- CaPdSi2 [Cmcm]: ML-r2SCAN meta-GGA ρλ along the most favorable axis 10.6 ×10⁻¹⁶ Ω m²
- ordered Mg₀.₅Zn₀.₅Sc [#99]: ML-r2SCAN meta-GGA ρλ along the most favorable axis 15.4 ×10⁻¹⁶ Ω m²
- As₃Ca₄Ga₃Ge₃Sr₂ [#11]: ML-r2SCAN+rVV10 ρλ along the most favorable axis 142 ×10⁻¹⁶ Ω m²
- LaNb₆Sn₆ [#191]: ML-r2SCAN meta-GGA ρλ along the most favorable axis 37.2 ×10⁻¹⁶ Ω m²
- Ca₂CuGe₃Mg₄ [#115]: ML-r2SCAN meta-GGA ρλ along the most favorable axis 19.4 ×10⁻¹⁶ Ω m²
- ScGaAl6 [Cmmm]: ML-r2SCAN meta-GGA ρλ along the most favorable axis 9.1 ×10⁻¹⁶ Ω m²
- BSc₂SeZr [#123]: ML-r2SCAN meta-GGA ρλ along the most favorable axis 16.1 ×10⁻¹⁶ Ω m²
- Ga₅Mn₃Ni₂Pt₁₀ [#51]: ML-r2SCAN meta-GGA ρλ along the most favorable axis 15.9 ×10⁻¹⁶ Ω m²
- Ag₂Ga₆La₅Ni₁₁Sc₄ [#139]: ML-r2SCAN meta-GGA ρλ along the most favorable axis 14.5 ×10⁻¹⁶ Ω m²
- InNbSn [#43]: ML-r2SCAN meta-GGA ρλ along the most favorable axis 18.9 ×10⁻¹⁶ Ω m²
- FPd₄Ta₂ [#191]: ML-r2SCAN meta-GGA ρλ along the most favorable axis 10.3 ×10⁻¹⁶ Ω m²
- NbPt₂Ti [#65]: ML-r2SCAN meta-GGA ρλ along the most favorable axis 8.4 ×10⁻¹⁶ Ω m²